The neutral Fe vacancy (V$_{Fe}$) in FeCu$_{9}$SbRh$_{3}$ in P-4m2 (Fe-rich) was studied in ML-DFT (r2SCAN), where its ΔE$_{f}$ equals 0.88 eV.

A neutral O vacancy in Ag2GaLuO4 in Pc (O-rich) was studied in ML-hybrid DFT (HSE06), where its ΔE$_{f}$ equals 3.17 eV.

A neutral Pt vacancy in Ta4Nb5Pt2 in C2/m (Pt-rich) was studied in ML-DFT (r2SCAN), where its ΔE$_{f}$ equals 4.05 eV.

Within ML-r2SCAN+U, the neutral O vacancy (V$_{O}$) in Li$_{4}$LaCr$_{3}$Si$_{4}$O$_{16}$ in P2 (O-rich) is found to have a ΔE$_{f}$ of 5.62 eV.

The neutral Mg vacancy (V$_{Mg}$) in ordered Mg$_{0.5}$Zn$_{0.5}$Te in I-42d (Mg-rich) was studied in ML-r2SCAN+rVV10, where its ΔE$_{f}$ equals 4.06 eV.

Within ML-r2SCANh, a neutral N vacancy in AlMo4N5 in R-3m (N-rich) is found to have a ΔE$_{f}$ of 1.32 eV.

The neutral Ag vacancy (V$_{Ag}$) in AgCd$_{2}$InPo$_{4}$ in I-42m (Ag-rich) was studied in ML-DFT (r2SCAN), where its ΔE$_{f}$ equals 0.47 eV.

Within ML-DFT (r2SCAN), a neutral Si vacancy in Ta2NbSi6 in C222 (Si-rich) is found to have a ΔE$_{f}$ of 1.85 eV.

Within ML-r2SCAN+U, the neutral O vacancy (V$_{O}$) in LiTiAl$_{2}$MoO$_{7}$ in Fdd2 (O-rich) is found to have a ΔE$_{f}$ of 5.98 eV.

Within ML-DFT (r2SCAN), a neutral O vacancy in Dy2YAlO6 in P21/c (O-rich) is found to have a ΔE$_{f}$ of 7.06 eV.

The neutral Sr vacancy (V$_{Sr}$) in Sr$_{2}$K$_{2}$ZnO$_{2}$S$_{2}$ in I4/mmm (Sr-rich) was studied in ML-DFT (r2SCAN), where its ΔE$_{f}$ equals 6.83 eV.

Within ML-DFT (r2SCAN), a neutral O vacancy in LaLuHf2O7 in Imma (O-rich) is found to have a ΔE$_{f}$ of 6.50 eV.

Within ML-r2SCAN+rVV10, the neutral S vacancy (V$_{S}$) in CuPt$_{2}$S$_{4}$ in P2/m (S-rich) is found to have a ΔE$_{f}$ of 2.10 eV.

Within ML-r2SCAN+rVV10, the neutral Se vacancy (V$_{Se}$) in Li$_{2}$CdGeSe$_{4}$ in Pmn2$_{1}$ (Se-rich) is found to have a ΔE$_{f}$ of 2.12 eV.

Within ML-DFT (r2SCAN), a neutral Fe vacancy in Fe3Ni5 in Cmmm (Fe-rich) is found to have a ΔE$_{f}$ of 1.85 eV.

Within ML-DFT (r2SCAN), the neutral N vacancy (V$_{N}$) in Ti$_{4}$Y$_{2}$N in R-3m (N-rich) is found to have a ΔE$_{f}$ of 4.47 eV.

Within ML-DFT (r2SCAN), the neutral O vacancy (V$_{O}$) in Gd$_{2}$CuO$_{4}$ in I4/mmm (O-rich) is found to have a ΔE$_{f}$ of 2.49 eV.

The neutral Ti vacancy (V$_{Ti}$) in Ti$_{5}$GaSn$_{3}$ in P6$_{3}$/mcm (Ti-rich) was studied in ML-DFT (r2SCAN), where its ΔE$_{f}$ equals 1.72 eV.

Within ML-DFT (r2SCAN), the neutral As vacancy (V$_{As}$) in YAsS in P2$_{1}$3 (As-rich) is found to have a ΔE$_{f}$ of 1.03 eV.

Within ML-DFT (r2SCAN), the neutral O vacancy (V$_{O}$) in Sr$_{2}$FeNiTeO$_{3}$ in P4/nmm (O-rich) is found to have a ΔE$_{f}$ of 4.65 eV.

The neutral O vacancy (Vac$_{O}$) in V$_{3}$(PO$_{4}$)$_{4}$ in P2$_{1}$/c (O-rich) was studied in ML-DFT (r2SCAN), where its ΔE$_{f}$ equals 3.00 eV.

Within ML-r2SCAN+rVV10, a neutral P vacancy in LiMgP in P63mc (P-rich) is found to have a ΔE$_{f}$ of 4.20 eV.

Within ML-DFT (r2SCAN), the neutral Be vacancy (V$_{Be}$) in Ag$_{2}$BeSnS$_{4}$ in C2/c (Be-rich) is found to have a ΔE$_{f}$ of 3.68 eV.

Within ML-DFT (r2SCAN), the neutral Pd vacancy (V$_{Pd}$) in ZrTiPdC in Cmcm (Pd-rich) is found to have a ΔE$_{f}$ of 2.10 eV.